Machine-learning estimates for possibly hypothetical materials (not simulated directly):

compound & symmetry & functional & E_f [eV atom⁻¹] \\
\hline
Au4InLi4Pt6Zn & P4/mmm & ML-DFT-r2SCAN & -0.5 \\